Learned estimates of DFT results.

ML-r2SCAN with HSE06 band edges predicts that ZrNi3 in contact with 4H-SiC(0001) (remark: this method failed a lab check) has an electron Schottky barrier of 1.47 eV.